MgCl2 (magnesium chloride) (space group I4_1/amd), diffusion of interstitial magnesium, ion charge: 2, path: the easiest / ML-r²SCAN on a learned potential's paths / activation barrier for hopping: 0.68 eV
barium palladium germanide (BaPd4Ge2) (space group I4/mcm) / ML-r2SCAN meta-GGA / plasma frequency ω_p: 3.86 eV